ML estimates for possibly hypothetical materials

ML-r²SCAN+rVV10 run on non-crystalline Si83O3H14 (2.123 g/cc) (remark: a learned potential made the glass) finished: formation energy = 0.1 eV atom⁻¹
ML-r²SCAN+U run on BaMn2(PO4)2 (space group R-3, No. 148) (remark: without LO-TO splitting) finished: highest-frequency Γ mode without LO–TO splitting = 1120 1/cm
ML-DFT-r2SCAN run on Cu2Ni3As2Pt3O18 (space group Cm, No. 8), (010) surface finished: specific surface energy = 1.2 J/m^2
ML-DFT-r2SCAN run on Mg2VNi9 (space group P4/mmm) finished: ω_p = 2.9 eV
ML-DFT-HSE06 run on Pb2TeI2 (space group R-3m, No. 166) finished: estimated bandgap energy = 1.9 eV
ML-PBEsol+U run on SrLa2MnV3RuO15 (space group P4mm, No. 99) (remark: without LO-TO splitting) finished: highest-frequency Γ mode without LO–TO splitting = 837 1/cm
ML-DFT-r2SCAN run on Sc3AlSe4 (space group I-42m, No. 121), (102) surface finished: work function φ = 3.5 eV
ML-r²SCAN+U run on MgF2 (space group P42/mnm) finished: m_h = 4 m_e
ML-DFT-r2SCAN run on BiNiSbO6 (space group P42nm) finished: compression modulus = 175 GPa
ML-r²SCAN and HSE06 run on FeU2Se5 (space group C2/c, No. 15) finished: static dielectric constant ε_0 = 25
ML-DFT-r2SCAN run on CaMgPtO4 (space group P3m1, No. 156) finished: ion-clamped dielectric constant = 4.7
ML-DFT-r2SCAN run on amorphous SiO2–HfO2 dielectric stack incorporating a layer of Nb–Pa–O with cation fractions of 75% Nb and 25% Pa (remark: a learned potential made the glass; this method failed a lab check; the HfO2 is largely crystalline) finished: change in threshold voltage = -0.22 V